| crystal | space group | system | theory | remark | result |
|---|---|---|---|---|---|
| TcCoAcO₆ | No. 149 | - | ML-r2SCAN+U | - | logarithmic volume derivative of the magnetic moment 0.4 |
| film of Zr₃GeO₈ (001) on Ar (100) | - | - | ML-r2SCAN+rVV10 | - | minimum interfacial distance 3.4 angstrom |
| KBF₄ | No. 137 | - | ML-r²SCAN | - | cohesive energy 5.0 eV per atom |
| GeMo2Se6 | P3m1 | - | ML-r2SCAN+rVV10 and r2SCAN | - | frequency of the most intense IR-active phonon 277 cm^-1 |
| CH₈CuN₂O₅As₂ | No. 15 | - | ML-r2SCAN+rVV10 | - | logarithmic volume derivative of the magnetic moment 0.0 |
| Y4Sc6Co6Cu10Pt9 | C2 | - | ML-r²SCAN | - | C66 57 GPa |
| Zn₂HgS₃ | No. 43 | Pm_Zn, Δμ at the growth limit of lowest defect ΔH_f | ML-r2SCAN with HSE06 band edges | further charges may be stable | defect formation energy at the valence band maximum (q = 0) 2.2 eV |
| SnZnGe₂O₆ | No. 15 | T = 300 K | ML-r²SCAN | - | constant-volume volumetric heat capacity ρc_v 2.2 MJ/(m³ K) |
| W₂TaTh | No. 71 | - | ML-r²SCAN | - | ρ_calc 16 g cm⁻³ |
| melt-quenched amorphous Mo₀.₄₆Al₀.₁₈Si₀.₀₄B₀.₃₂ | - | - | ML-r²SCAN | a learned potential made the glass | mean bond length ⟨d⟩ 2.59 angstrom |
| Eu(SiO3)F | C2 | - | ML-r²SCAN | - | separation of the two highest valence bands in the VBM spin channel 0.01 eV |
| K2CePa2S6 | C2/m | - | ML-r2SCAN+rVV10 | - | Fermi-surface rms average of v_F 0.9 ×10⁵ m/s |